Formula	Space group	System	Functional	Diffusion barrier [eV]
NaCl-type dysprosium monosulfide	-	interstitial S diffusion, path: the easiest	ML-r2SCAN on a learned potential's paths	0.54
Y2Ti6O13	C2/m	Y vacancy (V_Y) diffusion, ion charge: 2, path: the easiest	ML-HSE06 on a learned potential's paths	2.59